tetragonal GaRhNiLaSb (P4/nmm); ML-r2SCAN; plasma frequency: 3.64 eV
rhombohedral V₂Ag₄MgCa (R-3m); ML-r2SCAN; plasma frequency: 3.03 eV